Values estimated by a neural network for known or invented materials.

According to ML-r2SCAN shifted to the HSE06 gap, orthorhombic MoRuAlO6 (space group Pnma) has a birefringence at long wavelengths of 0.3.

At the ML-r2SCAN shifted to the HSE06 gap level, orthorhombic VBiSrO5 (space group Pbca) shows a birefringence at long wavelengths of 0.05.

At the ML-r2SCAN+rVV10 shifted to the HSE06 gap level, tetragonal TcK2I5Cl (space group I4mm) shows a birefringence at long wavelengths of 0.12.

According to ML-r2SCAN shifted to the HSE06 gap, orthorhombic Ca3SiGeS7 (space group Pbam) has a birefringence at long wavelengths of 0.04.

According to ML-r2SCAN shifted to the HSE06 gap, monoclinic ZrRb2O4 (space group C2/m) has a birefringence at long wavelengths of 0.08.

At the ML-r2SCAN+rVV10 shifted to the HSE06 gap level, PbTm2S4 (space group I4/m) shows a birefringence at long wavelengths of 0.10.

At the ML-r2SCAN+U shifted to the HSE06 gap level, monoclinic Mn4CaO6 (space group P2_1) shows a birefringence at long wavelengths of 0.19.

According to ML-r2SCAN+U shifted to the HSE06 gap, orthorhombic CrMgCdO4 (space group Cmcm) has a birefringence at long wavelengths of 0.11.